ML-r2SCAN with HSE06 band edges gives substitutional Al on the Mg site (Al_Mg) in monoclinic MgZn2Se3 (space group Cc) (remark: further charges may be stable) a transition level above valence band (+1/0) of 2.78 eV.